Estimated by a model fitted to DFT

compound  method  interfacial work of separation [J/m2]
InAs(110) with an AgScO₂(011̄2) overlayer  estimated r2SCAN+rVV10  0.55